A fitted model's guesses for materials that may not exist (not simulated directly).

RbGdO$_{2}$ [R$\bar{3}$m, #166]; ML-r2SCAN+rVV10 (remark: without LO-TO splitting); ω$_{max}$(Γ): 464 cm⁻¹
β-cadmium dihydroxide; ML-DFT-r2SCAN (remark: without LO-TO splitting); ω$_{max}$(Γ): 3775 cm⁻¹
KHoP$_{4}$O$_{12}$ [C2/c, #15]; ML-DFT-r2SCAN (remark: without LO-TO splitting); ω$_{max}$(Γ): 1337 cm⁻¹
VPO5 [Pmna]; ML-r2SCAN0 (remark: without LO-TO splitting); ω$_{max}$(Γ): 1256 cm⁻¹
BiTeCl [R3m]; ML-HSE06+D3 (remark: without LO-TO splitting); ω$_{max}$(Γ): 187 cm⁻¹
zinc(II) fluoride [P4$_{2}$/mnm, #136]; ML-DFT-r2SCAN (remark: without LO-TO splitting); ω$_{max}$(Γ): 505 cm⁻¹
digallium tetraiodide [P2$_{1}$/c, #14]; ML-r2SCAN+rVV10 (remark: without LO-TO splitting); ω$_{max}$(Γ): 239 cm⁻¹
Na$_{4}$Bi$_{3}$InS$_{8}$ [R$\bar{3}$m, #166]; ML-HSEsol (remark: without LO-TO splitting); ω$_{max}$(Γ): 279 cm⁻¹
Sr$_{3}$Sb$_{2}$Te$_{2}$Se$_{4}$ [R$\bar{3}$m, #166]; ML-r2SCAN+rVV10 (remark: without LO-TO splitting); ω$_{max}$(Γ): 194 cm⁻¹
Pd(SO$_{4}$)$_{2}$ [P$\bar{1}$, #2]; ML-DFT-r2SCAN (remark: without LO-TO splitting); ω$_{max}$(Γ): 1302 cm⁻¹
Ir3Ga4 [Pnma]; ML-DFT-r2SCAN (remark: without LO-TO splitting); ω$_{max}$(Γ): 268 cm⁻¹
As [R-3m]; ML-r2SCAN+rVV10 (remark: without LO-TO splitting); ω$_{max}$(Γ): 256 cm⁻¹
ZnFeF$_{5}$ [P2$_{1}$/c, #14]; ML-r2SCAN+U (remark: without LO-TO splitting); ω$_{max}$(Γ): 625 cm⁻¹
Cd2MgZnO5 [C2221]; ML-DFT-r2SCAN (remark: without LO-TO splitting); ω$_{max}$(Γ): 683 cm⁻¹
Sr$_{3}$Al(BO$_{3}$)$_{3}$ [R$\bar{3}$, #148]; ML-DFT-r2SCAN (remark: without LO-TO splitting); ω$_{max}$(Γ): 1322 cm⁻¹
RaZnF$_{4}$ [Cmc2$_{1}$, #36]; ML-DFT-r2SCAN (remark: without LO-TO splitting); ω$_{max}$(Γ): 465 cm⁻¹
Gd$_{3}$LuHf$_{4}$O$_{14}$ [P1, #1]; ML-r2SCANh (remark: without LO-TO splitting); ω$_{max}$(Γ): 762 cm⁻¹
Na$_{8}$Si$_{7}$Sn$_{8}$GeI$_{8}$ [C2/c, #15]; ML-r2SCAN+rVV10 (remark: without LO-TO splitting); ω$_{max}$(Γ): 391 cm⁻¹
GaZr4N3 [P63/mmc]; ML-DFT-r2SCAN (remark: without LO-TO splitting); ω$_{max}$(Γ): 542 cm⁻¹
Fe(SeS4)F [C2/c]; ML-r2SCAN+U (remark: without LO-TO splitting); ω$_{max}$(Γ): 496 cm⁻¹
SrSn(BO$_{3}$)$_{2}$ [R$\bar{3}$, #148]; ML-DFT-r2SCAN (remark: without LO-TO splitting); ω$_{max}$(Γ): 1245 cm⁻¹
zircon-type praseodymium vanadate; ML-DFT-r2SCAN (remark: without LO-TO splitting); ω$_{max}$(Γ): 897 cm⁻¹
Tl2NaVO4 [P21/m]; ML-DFT-r2SCAN (remark: without LO-TO splitting); ω$_{max}$(Γ): 853 cm⁻¹
Li$_{4}$Ca$_{2}$MgGe$_{2}$N$_{6}$ [C2/m, #12]; ML-DFT-r2SCAN (remark: without LO-TO splitting); ω$_{max}$(Γ): 729 cm⁻¹
CoS [C2/m]; ML-r2SCAN+rVV10 (remark: without LO-TO splitting); ω$_{max}$(Γ): 368 cm⁻¹
copper(II) titanate [Imm2, #44]; ML-HSEsol (remark: without LO-TO splitting); ω$_{max}$(Γ): 772 cm⁻¹
Ca$_{2}$Bi$_{2}$S$_{5}$ [P$\bar{3}$m1, #164]; ML-r2SCAN+rVV10 (remark: without LO-TO splitting); ω$_{max}$(Γ): 311 cm⁻¹
Y$_{4}$SiGeTeS [P6$_{3}$/mmc, #194]; ML-r2SCAN+U (remark: without LO-TO splitting); ω$_{max}$(Γ): 322 cm⁻¹
MgAl$_{2}$SiC$_{3}$ [P1, #1]; ML-DFT-r2SCAN (remark: without LO-TO splitting); ω$_{max}$(Γ): 855 cm⁻¹
CsTlZn$_{2}$Sb$_{2}$Se$_{6}$ [R3m, #160]; ML-r2SCAN+rVV10 (remark: without LO-TO splitting); ω$_{max}$(Γ): 246 cm⁻¹
Cs$_{2}$MgF$_{4}$ [P$\bar{1}$, #2]; ML-DFT-r2SCAN (remark: without LO-TO splitting); ω$_{max}$(Γ): 500 cm⁻¹
dicalcium stannate [Pbam, #55]; ML-r2SCAN+U (remark: without LO-TO splitting); ω$_{max}$(Γ): 622 cm⁻¹